crystal & symmetry & method & estimated least direct gap [eV] \\
\hline
K$_{3}$Rb$_{2}$Ac$_{5}$H$_{20}$ & Cmmm, #65 & ML-HSE & 3.21 \\
C$_{32}$H$_{36}$Fe$_{2}$Ge$_{4}$O$_{4}$Ru & P-1, #2 & ML-r2SCAN+rVV10 & 2.88 \\
CsCl$_{3}$ & Pnma, #62 & ML-HSE & 4.01 \\
MgPtMoO$_{6}$ & P-1, #2 & ML-r2SCAN+rVV10 & 1.16 \\